Machine-learning estimates, not calculations

## 3C-SiC, Vac_Si-mediated Au_Si diffusion, +1 charge state
surrogate DFT-HSE06 results
migration barrier: 4.59 eV